Output of a DFT surrogate for possibly hypothetical materials

Q: What does ML-r2SCAN give for FeIn₃Pd₁₂ (space group P4/mmm, no. 123)?
A: The worst-axis ρ_0λ is 21 ×10⁻¹⁶ Ω m².